Machine-learning estimates, not calculations

Formula	Method	Remark	Work of separation [J/m²]
P6/mmm TiB2(10-11) on R-3c InF3(10-14)	surrogate r²SCAN+rVV10	this method failed a lab check: work of separation	1.83
fcc Ag(111) on a cuprite Cu2O(111) substrate	surrogate r²SCAN+rVV10	this method failed a lab check: work of separation	1.75
body-centered tetragonal In(001) on a hexagonal Zr5Si3(10-10) substrate	surrogate r²SCAN+rVV10	-	2.7
hcp Os(10-10) on a D03 LaMg3(100) substrate	surrogate r²SCAN+rVV10	-	3.45
tetragonal BaMoO4(101) on a ferroelectric orthorhombic HfO2(110) substrate	surrogate r²SCAN+rVV10	-	1.32
orthorhombic HfSi2(001) on a cubic KCl(100) substrate	surrogate r²SCAN+rVV10	this method failed a lab check: work of separation	0.38
orthorhombic PtGe2(010) on a tetragonal Ti2N(111) substrate	surrogate r²SCAN+rVV10	-	3.32
cubic ScPt3(111) on a hexagonal InGaO3(0001) substrate	surrogate r²SCAN+rVV10	this method failed a lab check: work of separation	1.99
orthorhombic RuB2(001) on a cubic ScAs(100) substrate	surrogate r²SCAN+rVV10	-	2.64
orthorhombic PtGe2(010) on a cubic Yb(110) substrate	surrogate r²SCAN+rVV10	-	2.34
Fm-3m Co2MnAl(110) on Pnma MoO3(100)	surrogate r²SCAN+rVV10	this method failed a lab check: work of separation	1.85
cubic Na2Se(111) on a rhombohedral Ge4As2Te7(0001) substrate	surrogate r²SCAN+rVV10	-	0.25